ML-r2SCAN gives ordered Zn₀.₇₅Mg₀.₂₅S in No. 123 a bulk modulus B of 86 GPa.

ML-r2SCAN gives Ta10Si12B18Ir5 in P-3m1 a bulk modulus B of 243 GPa.

ML-r2SCAN predicts that Ba₈Al₇GaIr₇Pd in No. 62 has a bulk modulus B of 45.7 GPa.

ML-r²SCAN+U gives BeNiAl₄O₈ in No. 186 a bulk modulus B of 228 GPa.

ML-r2SCAN predicts that LaTiV2ZnGa3Au in Pmm2 has a bulk modulus B of 100 GPa.

ML-PBEsol gives RbY3Ge5 in Cmcm a bulk modulus B of 51.3 GPa.

ML-r2SCAN predicts that CuZr₄Se₈ in No. 1 has a bulk modulus B of 44.1 GPa.

ML-r2SCAN gives ScHf₂Sn₂ in No. 12 a bulk modulus B of 100 GPa.

ML-r2SCAN predicts that Zr2Ga in I4/mmm has a bulk modulus B of 108 GPa.

ML-r²SCAN+rVV10 gives ordered W₀.₅Mo₀.₅O₃ in No. 174 a bulk modulus B of 58 GPa.

ML-PBEsol predicts that Bi₂ZnPdO₆ in No. 146 has a bulk modulus B of 121 GPa.

ML-r²SCAN+rVV10 gives Cu₂P in No. 63 a bulk modulus B of 134 GPa.